According to ML-r2SCAN meta-GGA, tetragonal La$_2$Hf$_2$Si$_4$Sn$_2$Pd$_3$ (P4/n) has a Debye sound velocity v$_D$ of 2.74 km s⁻¹.